* CdZr on amorphous ZrO2: ML-DFT (r2SCAN) (remark: a learned potential made the glass) W_sep (unrelaxed) 2.16 J m⁻²
* AuTi gate on a-SiO2: ML-DFT (r2SCAN) (remark: a learned potential made the glass) W_sep (unrelaxed) 1.14 J m⁻²
* Zr3Be gate on a-ZrO2: ML-DFT (r2SCAN) (remark: a learned potential made the glass) W_sep (unrelaxed) 4.14 J m⁻²
* largely disordered RuV gate on a-Al2O3: ML-DFT (r2SCAN) (remark: a learned potential made the glass) W_sep (unrelaxed) 2.99 J m⁻²
* GaLu gate on a-Al2O3: ML-DFT (r2SCAN) (remark: a learned potential made the glass) W_sep (unrelaxed) 2.82 J m⁻²
* BaSb on amorphous ZrO2 with 4.5 O/nm² between them: ML-DFT (r2SCAN) (remark: a learned potential made the glass) W_sep (unrelaxed) 2.81 J m⁻²
* VZn gate on a-ZrO2: ML-DFT (r2SCAN) (remark: a learned potential made the glass) W_sep (unrelaxed) 1.61 J m⁻²
* Lu3Ta on amorphous HfSiO4: ML-DFT (r2SCAN) (remark: a learned potential made the glass) W_sep (unrelaxed) 3.29 J m⁻²
* Ga3V gate on a-ZrO2: ML-DFT (r2SCAN) (remark: a learned potential made the glass) W_sep (unrelaxed) 0.92 J m⁻²
* largely disordered PdAg gate on a-HfO2: ML-DFT (r2SCAN) (remark: a learned potential made the glass) W_sep (unrelaxed) 0.91 J m⁻²
* La3Mg gate on a-ZrO2: ML-DFT (r2SCAN) (remark: a learned potential made the glass) W_sep (unrelaxed) 3.57 J m⁻²
* crystalline Ta3ZrN4 on amorphous ZrO2: ML-DFT (r2SCAN) (remark: a learned potential made the glass) W_sep (unrelaxed) 1.18 J m⁻²